Task: estimate the ML-r²SCAN+rVV10 result for TiAl(101) on CaTiO3(100) (orthorhombic perovskite structure) (remark: this method failed a lab check).
Answer: interfacial work of separation 1.88 J m⁻²

Q: What does an ML model of a learned potential give for non-crystalline Al0.58Mg0.22Si0.2O1.49?
A: The specific mass is 2.75 g/cc.

Q: What does ML-r²SCAN+rVV10 give for non-crystalline indium-arsenic (40 at.% In and 60 at.% As) (remark: a learned potential made the glass)?
A: The Young modulus is 45.7 GPa.

Task: estimate the ML-r²SCAN+rVV10 with HSE06 band edges result for the olivine-type magnesium orthosilicate (100)/copper (001) interface.
Answer: n-type barrier height 3.30 eV

Q: What does ML-DFT (r2SCAN) give for the (101) face of orthorhombic Rb2ZnTe2 in Ibam?
A: The surface energy is 0.21 J m⁻².

Q: What does ML-RPBE give for the (112) surface of RuIr3 in I4/mmm?
A: The RPBE ΔE_ads(*H) is -0.34 eV.

Task: estimate the ML-r²SCAN+rVV10 result for triclinic Cs14Na7Nb7VS30 in P-1.
Answer: hole mass 20.6 m_e

Q: What does ML-DFT (r2SCAN) give for the (110) face of orthorhombic NiTcGa in Imma?
A: The work function Φ is 4.73 eV.

Task: estimate the ML-DFT (r2SCAN) result for Fr2GeS3O12 in R-3m.
Answer: CBM effective mass 0.52 m_e

Task: estimate the ML-DFT (r2SCAN) result for a neutral Mn vacancy in Mn5Si2P in I4/mcm (Mn-rich).
Answer: ΔE_f 1.12 eV

Task: estimate the ML-r²SCAN+rVV10 result for the (210) surface of Mn3HfN in Pm-3m.
Answer: surface energy 2.23 J m⁻²

Q: What does ML-DFT (r2SCAN) give for monoclinic MgSnN2 in Cc (at a temperature of 300 K)?
A: The isotope-pure lattice thermal conductivity (LTC) is 47 W/m·K.

Q: What does ML-DFT (r2SCAN) give for non-crystalline Sn0.48In0.38Zr0.14O1.81 (remark: a learned potential made the glass)?
A: The static k value is 16.3.

Q: What does ML-DFT (r2SCAN) give for non-crystalline Zn0.38In0.36Hf0.2Sn0.06O1.44 (remark: a learned potential made the glass)?
A: The static k value is 16.3.

Q: What does ML-DFT (r2SCAN) give for monoclinic Ag2Al2Te3O in C2?
A: The clamped-ion permittivity ε_∞ computed with the r2SCAN functional is 7.17.

Task: estimate the ML-hybrid DFT (HSE06) result for antimony substituting for tin in trigonal SnSe2 in P-3m1 (remark: further charges may be stable).
Answer: (1+/0) donor level above the valence band 0.83 eV

Q: What does ML-hybrid DFT (HSE06) give for an oxygen self-interstitial in trigonal NaBaPO4 in P3m1 (remark: further charges may be stable)?
A: The (1+/0) donor level above the valence band is 0.99 eV.

Q: What does ML-r²SCAN+rVV10 give for a neutral Ni vacancy in Ni3GaBi2 in P63/mmc (Ni-rich)?
A: The ΔE_f is 0.53 eV.

Task: estimate the ML-DFT (r2SCAN) result for aluminum containing dissolved rhenium at 900 kelvin.
Answer: GB segregation free energy -0.29 eV

Q: What does ML-HSE06 with spin-orbit coupling where it matters, averaged at 300 K give for monoclinic CsAuI2Br2 in P21/c?
A: The avg. m_h* at the HSE06 level is 1.55 m_e.

Task: estimate the ML-r²SCAN with HSE06 band edges result for a germanium vacancy in hexagonal Ga4Ge3 in P63/m (remark: further charges may be stable).
Answer: (1+/0) donor level above the valence band 0.20 eV

Q: What does ML-DFT (r2SCAN) give for triclinic Na4Ga4GePd3O16 in P-1 (at a temperature of 300 K)?
A: The isotope-pure lattice thermal conductivity (LTC) is 5.7 W/m·K.

Q: What does ML-hybrid DFT (HSE06) give for cubic Er2MgS4 in Fd-3m?
A: The electronic dielectric constant is 4.80.

Task: estimate the ML-HSEsol result for rhombohedral InSbTe3 in R3m.
Answer: electronic dielectric constant 22.7